Values estimated by a neural network for possibly hypothetical materials (not simulated directly):

Task: estimate the ML-r2SCAN with HSE06 band edges result for the Si(111)/YIn$_{3}$ interface (remark: this method failed a lab check).
Answer: electron barrier 0.32 eV

Task: estimate the ML-RPBE result for the (0001) surface plane of La$_{2}$Pt (#166).
Answer: adsorption energy of H by RPBE -0.55 eV

Task: estimate the ML-r2SCAN with HSE06 band edges result for ZrGa2 on H-terminated diamond(001) (remark: this method failed a lab check).
Answer: electron barrier 4.82 eV

Task: estimate the ML-r2SCAN+rVV10 with HSE06 band edges result for As$_{2}$O$_{5}$(100) [P2$_{1}$2$_{1}$2$_{1}$] on an YPO$_{4}$(100) [I4$_{1}$/amd] substrate.
Answer: valence offset (film less substrate) -0.68 eV

Task: estimate the ML-r2SCAN+rVV10 result for Fm-3m Al(111) on C2/m NbSb2(001) (remark: this method failed a lab check).
Answer: work of separation 2.44 J/m²

Task: estimate the ML-HSE06 result for GaAgFr₂F₆ (Fm3̄m, cubic).
Answer: predicted band gap 4.71 eV

Task: estimate the ML-r2SCAN+rVV10 with HSE06 band edges result for interstitial H in Nb3SBr7 (P3m1) (remark: further charges may be stable).
Answer: transition level above valence band (+1/0) 0.69 eV

Task: estimate the ML-r2SCAN+rVV10 result for P63/mmc La(0001) on Fdd2 Ba3P4(100) (remark: this method failed a lab check).
Answer: work of separation 1.75 J/m²

Q: What does ML-HSE06 give for cubic potassium niobium oxide?
A: The electronic permittivity is 5.07.

Q: What does ML-r2SCAN+rVV10 give for K$_{4}$Na$_{3}$Mg$_{7}$BiAs$_{6}$ (#9)?
A: The energy of formation is -0.73 eV/atom.

Q: What does ML-r2SCAN give for BaAu$_{5}$Sn$_{2}$ (#71)?
A: The shear modulus is 17.2 GPa.

Q: What does ML-r2SCAN+rVV10 give for Ag(100) [Fm-3m] on top of BaZnOS(110) [Cmcm] (remark: this method failed a lab check)?
A: The work of separation is 1.08 J/m².